Machine-learning estimates, not calculations

According to surrogate r²SCAN+rVV10, tetragonal PrOCl(001)/orthorhombic BaGeO3(001) has a work of separation W_sep of 0.31 J m⁻².

At the surrogate r²SCAN+rVV10 level, Fm-3m HgPo(100) on P63mc BeO(10-10) (remark: this method failed a lab check: work of separation) shows a work of separation W_sep of 0.37 J m⁻².

At the surrogate r²SCAN+rVV10 level, cubic YZn(110)/orthorhombic Cu3Ge(100) shows a work of separation W_sep of 2.61 J m⁻².

According to surrogate r²SCAN+rVV10, hexagonal Ta5N6(0001)/trigonal Mg4Ta2O9(0001) (remark: this method failed a lab check: work of separation) has a work of separation W_sep of 3.83 J m⁻².